Machine-learning estimates, not calculations

Calculations on Sc substituting for Al with the Re-on-Al substitution as its nearest neighbour in zinc-blende AlAs with ML-HSE06 yield a binding energy (positive if they attract) (Fermi level at the conduction band's bottom) of 0.12 eV. Calculations on B on Ga's site next to Ge on Ga's site in β-Ga2O3 [C2/m] with surrogate HSE06 yield a binding energy of the neutral pair of 0.08 eV. With estimated HSE06, we obtain for the 1NN complex of substitutional Si on the Ge site with one Al atom in place of a host Ge atom in α-quartz GeO2 a complex binding energy, Al_Ge(-1) + Si_Ge(0) → Al_Ge–Si_Ge(-1) of -0.02 eV. With estimated HSE06, we obtain for Cd on Zr's site next to Zn on Zr's site in baddeleyite (ZrO2) an energy released by the reaction Cd_Zr(0) + Zn_Zr(0) → Cd_Zr–Zn_Zr(0) of 1.05 eV. With ML-estimated HSE06, we obtain for Cd replacing an Al atom paired with a Mn atom at an interstitial site in α-Al2O3 a binding energy for Cd_Al(-1) + Mn_i(+1) → Cd_Al–Mn_i(0) of 0.74 eV. With ML-HSE06, we obtain for a complex of Mg substituting for Hf and Na at a Hf site in monoclinic HfO2 [P21/c] a binding energy (positive if they attract) (Mg_Hf(0) + Na_Hf(0) → Mg_Hf–Na_Hf(0)) of 1.16 eV. With ML-predicted HSE06, we obtain for the Be interstitial paired with P on the Sr sublattice at nearest-neighbour distance in tetragonal SrTiO3 a binding energy with pair and constituents neutral of 1.43 eV. With estimated HSE06, we obtain for S on the C sublattice as a nearest neighbour of Ge occupying one Si site in 3C-SiC an equilibrium binding energy at the valence band's top of -0.09 eV. With surrogate HSE06, we obtain for substitutional Sr on the Zr site and a single B atom replacing Hf on neighbouring sites in HfZrO4 [Pc] (an ordered alloy) a binding energy (positive if they attract) (B_Hf(-1) + Sr_Zr(0) → B_Hf–Sr_Zr(-1)) of 1.93 eV. With ML-predicted HSE06, we obtain for O at an interstitial site and P at a site normally held by In side by side in bixbyite In2O3 a binding energy, neutral complex from neutral partners of 2.6 eV. With estimated HSE06, we obtain for interstitial Be next to interstitial Li in α-quartz SiO2 a binding energy (positive if they attract) (Be_i(0) + Li_i(-1) → Be_i–Li_i(-1)) of 0.57 eV. Calculations on Mg at a Ti site paired with an extra, interstitial Fe atom in rutile TiO2 [P42/mnm] with surrogate HSE06 yield a pair binding energy (Mg_Ti(-2) + Fe_i(+1) → Mg_Ti–Fe_i(-1)) of 0.34 eV. Calculations on the 1NN complex of the Si vacancy with the Mn_i defect in hafnon, HfSiO4 with ML-HSE06 yield an association energy for v_Si(-4) + Mn_i(0) → v_Si–Mn_i(-4) of 1.55 eV. Calculations on a complex of the H interstitial and B at a site normally held by Zn at nearest-neighbour separation in wurtzite ZnO with surrogate HSE06 yield a E_B (neutral) of 0.08 eV. With ML-HSE06, we obtain for the nearest-neighbour pair of an extra Cr atom between lattice sites and Cl at an interstitial site in alpha-SnO [P4/nmm] an equilibrium binding energy at the conduction band's bottom of 0.87 eV. With surrogate HSE06, we obtain for Hf on Ga's site next to O on N's site in hexagonal GaN a binding energy (positive if they attract) (Fermi level at the conduction band's bottom) of -0.25 eV. With ML-HSE06, we obtain for the C_As-Cd_Ga pair in zinc-blende GaAs [F-43m] a binding energy (positive if they attract) (C_As(-1) + Cd_Ga(-1) → C_As–Cd_Ga(-2)) of -0.25 eV. With ML-HSE06, we obtain for Al on Ge's site next to I on Ge's site in germanium a binding energy (positive if they attract) (Al_Ge(-1) + I_Ge(+1) → Al_Ge–I_Ge(0)) of 0.91 eV. Calculations on Ta at a Zn site paired with substitutional Y on the Zn sublattice in crystalline InGaZnO4, with Ga and Zn ordered in rows with ML-HSE06 yield a stabilization energy of the pair in Ta_Zn(+1) + Y_Zn(+1) → Ta_Zn–Y_Zn(+2) of -0.12 eV. With ML-HSE06, we obtain for a complex of the C_i defect and a single Sr atom replacing W at nearest-neighbour separation in 2H-WS2 [P63/mmc] a binding energy (positive if they attract) (between neutral defects) of 2.78 eV. Calculations on the Cu_Mg-Ti_Mg complex in rock-salt MgO with ML-estimated HSE06 yield a binding energy (positive if they attract) (between neutral defects) of 1.95 eV. Calculations on Ta on Ga's site next to a vacancy of P in 3C-GaP with surrogate HSE06 yield a fixed-charge binding energy for Ta_Ga(+1) + v_P(-1) → Ta_Ga–v_P(0) of 1.59 eV. With estimated HSE06, we obtain for a nearest-neighbor pair of a C_i interstitial and C substituting for N in wurtzite AlN [P63mc] a complex binding energy, C_N(+1) + C_i(+2) → C_N–C_i(+3) of 3.83 eV. Calculations on Sc on Si's site next to Se on N's site in β-Si3N4 with ML-estimated HSE06 yield an association energy for Sc_Si(0) + Se_N(+1) → Sc_Si–Se_N(+1) of 0.68 eV.